According to ML-r²SCAN+rVV10, monoclinic AgSiGaS$_{3}$ (space group P2$_{1}$/m) has an estimated E$_{gap}$ of 0.93 eV.

According to ML-r²SCAN+rVV10, amorphous Ge$_{40}$Si$_{17}$As$_{12}$Te$_{31}$ (remark: a learned potential made the glass) has a volumetric mass density of 4.92 g cm⁻³.

According to ML-r²SCAN+rVV10, amorphous 69.3SiO$_{2}$-30.7Al$_{2}$O$_{3}$ (mol%) (remark: a learned potential made the glass) has a volumetric mass density of 2.55 g cm⁻³.

At the ML-r²SCAN+rVV10 level, cubic Al$_{4}$SbAs$_{3}$ (space group P$\bar{4}$3m) (for T = 300 K) shows a phonon thermal conductivity of the isotopically pure crystal of 55 W/m·K.

At the ML-r²SCAN+rVV10 level, a RhTe$_{2}$ contact to 1L-GeSe shows an unrelaxed interfacial cleavage energy of 0.40 J m⁻².

At the ML-r²SCAN+U level, monoclinic FeBAsO$_{4}$ (space group C2) shows an effective mass (holes) of 16.4 m₀.

At the ML-DFT (r2SCAN) level, LaAgAl2 (space group Cmcm) shows an estimated E$_{gap}$ of 0.00 eV.

At the ML-HSE06+SOC level, ZnCdTe (62.5% Zn)/AlSb (substrate: GaSb(110)) (remark: this method failed a lab check) shows a valence band offset ΔE$_{v}$ (positive if lower in the second layer) of -0.33 eV.

At the ML-DFT (r2SCAN) level, amorphous Ga89Ti11 oxide (remark: a learned potential made the glass) shows a static relative permittivity of 12.3.

According to ML-DFT (r2SCAN), a (100)-oriented surface of monoclinic W$_{2}$Ta$_{4}$C$_{5}$ (space group C2/m) has a γ$_{surf}$ of 2.14 J m⁻².

At the ML-r²SCAN+rVV10 level, orthorhombic Sn$_{2}$AlBeZr$_{2}$Te$_{12}$ (space group Amm2) shows a compression modulus of 26.1 GPa.

According to ML-DFT (r2SCAN), monoclinic Ag$_{3}$Al$_{3}$Be$_{6}$Te$_{4}$Se$_{8}$ (space group Cm) has a κ$_{L}$ (avg., isotopically pure, 300 K, r2SCAN-BTE) of 2.77 W/m·K.

According to ML-DFT (r2SCAN), rhombohedral Ca$_{3}$GeSe$_{4}$ (space group R$\bar{3}$m) (temperature: 300) has a κ$_{L}$ (avg., isotopically pure, 300 K, r2SCAN-BTE) of 1.50 W/m·K.

According to ML-hybrid DFT (HSE06), C5H3AgO3 (space group P21/c) has an estimated E$_{gap}$ of 3.61 eV.

According to ML-DFT (r2SCAN), a (20$\bar{1}$)-oriented surface of monoclinic Mg$_{7}$Fe$_{5}$ (space group C2/m) has a γ$_{surf}$ of 1.08 J m⁻².

At the ML-r²SCAN+rVV10 with HSE06 band edges level, rutile-type RuO$_{2}$ (100)/cubic ZrOS (110) (remark: this method failed a lab check) shows an n-type Schottky barrier of 2.25 eV.